Properties predicted by machine learning

We ran ML-HSE06 on orthorhombic AlLu3O6 (Cmc21, no. 36) and found that its Δn is 0.027.
We ran ML-HSE06 on monoclinic Ba6Ga2O12Ru (C2/m, no. 12) and found that its Δn is 0.223.
When rhombohedral KMnO8S2 (R-3, no. 148) is calculated with ML-r²SCAN+U and HSE06, the Δn is 0.059.
We ran ML-r²SCAN and r²SCAN+rVV10 on orthorhombic ClORb3 (Pnma, no. 62) and found that its Δn is 0.017.
When trigonal AsBaNbO6 (P312, no. 149) is calculated with ML-r2SCAN, the Δn is 0.259.
When triclinic B3Cs3Np2O12 (P-1, no. 2) is calculated with ML-PBE0, of the electrons alone, at long wavelengths, the Δn is 0.116.
We ran ML-r²SCANh, of the electrons alone, at long wavelengths on orthorhombic GeO4Ti (Cmmm, no. 65) and found that its Δn is 0.262.
When cubic BaLu2O4 (Fd-3m, no. 227) is calculated with ML-r2SCAN, the Δn is 0.000.
We ran ML-HSE06, on the structure from r²SCAN+U, of the electrons alone, at long wavelengths on monoclinic Mo2O6Sm (P21, no. 4) and found that its Δn is 0.274.
We ran ML-r2SCAN on hexagonal CaO9Si3Sn (P-6c2, no. 188) and found that its Δn is 0.012.
When orthorhombic FeO10PbTi4 (Amm2, no. 38) is calculated with ML-r²SCAN+U and HSE06, the Δn is 0.071.
We ran ML-HSE06 on monoclinic Al2CaGeO6 (C2/c, no. 15) and found that its Δn is 0.050.
We ran ML-HSE06 on cubic C6K2NiO12Zn (Fm-3, no. 202) and found that its Δn is 0.038.
When monoclinic GeO5Sc2 (C2/c, no. 15) is calculated with ML-r2SCAN, the Δn is 0.036.
When Sn10Se3S2O20 (P42/mbc) is calculated with ML-r²SCAN, of the electrons alone, at long wavelengths, the Δn is 0.066.
When CsCdAuSe2 (Cmme) is calculated with ML-r²SCAN, of the electrons alone, at long wavelengths, the Δn is 0.209.
We ran ML-r²SCAN and r²SCAN+rVV10 on trigonal Br7SSe3 (P3m1, no. 156) and found that its Δn is 0.523.
When trigonal C4Mn3O12Sr (P-3m1, no. 164) is calculated with ML-HSE06, the Δn is 0.188.
When K2HoF6 (P-62m) is calculated with ML-r²SCAN+U and HSE06, the Δn is 0.416.
We ran ML-r2SCAN on monoclinic LaO5Pb2Sb (P21/m, no. 11) and found that its Δn is 0.127.
When monoclinic BaGd2GeO6 (P21/c, no. 14) is calculated with ML-HSE06, the Δn is 0.034.
We ran ML-r2SCAN on cubic As4Sn3 (P-43m, no. 215) and found that its Δn is 0.005.
When tetragonal FNd4O16Rb5Si4 (I-4, no. 82) is calculated with ML-HSE06, the Δn is 0.012.
When monoclinic HfLi3O5Sc (Cm, no. 8) is calculated with ML-HSE06, the Δn is 0.122.